* strontium iron platinum oxide Sr3FePtO6 (C2/c), temp. 300 K: ML-r2SCAN meta-GGA ρc_v 2.54 MJ/(m³ K)
* CrCuBTe4 (Cm): ML-r2SCAN meta-GGA elastic anisotropy (universal index) 0.83
* YAu4Si2 (Cmmm): ML-r2SCAN meta-GGA dielectric loss factor ε″ at 633 nm wavelength 14.8
* ScTi2Ta (P4/mmm): ML-r2SCAN meta-GGA imaginary dielectric function ε2 (interband only) at 0.75 eV 46.4
* BaMnB2O6 (R-3), temp. 300 K: ML-r²SCAN+U heat-capacity-weighted mean anharmonic linewidth relative to frequency (%) 1.59
* silver silicide Ag5Si (P1): ML-r2SCAN meta-GGA imaginary dielectric function ε2 (interband only) at 0.5 eV 72
* CuSbTe2 (Pnma): ML-r²SCAN+rVV10 electron density-of-states effective mass 0.82 m_e
* a-Co82Zr13P5 (at.%): ML-r2SCAN meta-GGA (remark: a learned potential made the glass) ⟨CN⟩ 12.4